formula	symmetry	case	functional	electron affinity (EA) [eV]
La2ZnPtO6(11-20)	R-3, No. 148	from the bulk band edges	ML-r²SCAN	3.51
NaAgI2(010)	Cmcm, No. 63	from the bulk band edges	ML-HSE06	3.10
Ag2TiTe3(001)	P21/c, No. 14	from the bulk band edges	ML-HSE06	4.49
triclinic CaSi2O5(110)	-	from the bulk band edges	ML-HSE06	1.08